A fitted model's guesses for possibly hypothetical materials (not simulated directly):

The (0001) facet of La₂Al₃Si (space group R3̄m) was studied in ML-DFT (r2SCAN), where its E_vac − E_F equals 2.5 eV.

Within ML-r2SCAN+rVV10, non-crystalline TaTiBiBaOx (Ta:Ti:Bi:Ba = 55:25:16:4) (remark: a learned potential made the glass) is found to have a formation energy E_f of -2.9 eV per atom.

The (111) facet of Ra₂MnGe₂O₇ (space group P4̄2₁m) was studied in ML-DFT (r2SCAN), where its surface energy σ equals 0.8 J/m².

Within ML-r2SCAN+rVV10 with HSE06 band edges, SrZn₂As₂(0001) contacted by Ta(100) (remark: this method failed a lab check) is found to have an electron barrier height of 0.4 eV.